Estimated by a model fitted to DFT

| Compound | Theory | Remark | Interfacial work of separation [J/m^2] |
|---|---|---|---|
| Fm-3m CaF2(110) on Pm-3m Sr3BiN(110) | ML-predicted r2SCAN+rVV10 | - | 0.75 |
| Fm-3m Cu(100) on R-3m NaInSe2(10-14) | ML-predicted r2SCAN+rVV10 | this method failed a lab check: work of separation | 1.18 |
| P63/mmc Re(0001) on P63/mmc Mo2GaC(0001) | ML-predicted r2SCAN+rVV10 | - | 5.68 |
| I4/mmm TaNi2(001) on R-3m GeSb2Te4(0001) | ML-predicted r2SCAN+rVV10 | this method failed a lab check: work of separation | 1.84 |
| F-43m ScNiBi(110) on I-42d ZnSnSb2(110) | ML-predicted r2SCAN+rVV10 | - | 1.88 |
| cubic RuAl(110) on top of SiC(110) [F-43m] | ML-predicted r2SCAN+rVV10 | this method failed a lab check: work of separation | 4.26 |
| Pm-3m VIr3(110) on Pm-3m NbRh3(100) | ML-predicted r2SCAN+rVV10 | - | 5.86 |
| hexagonal La(0001) on top of cubic Cr3Si(111) | ML-predicted r2SCAN+rVV10 | - | 3.36 |
| cubic ScPt3(111) on top of tetragonal BaTiO3(110) | ML-predicted r2SCAN+rVV10 | this method failed a lab check: work of separation | 1.54 |
| cubic SmRh(110) on top of cubic LaMg2(110) | ML-predicted r2SCAN+rVV10 | - | 2.3 |
| cubic KZnF3(100) on top of orthorhombic InS(100) | ML-predicted r2SCAN+rVV10 | - | 0.32 |
| trigonal Ta2C(0001) on top of orthorhombic LaScO3(100) | ML-predicted r2SCAN+rVV10 | this method failed a lab check: work of separation | 2.09 |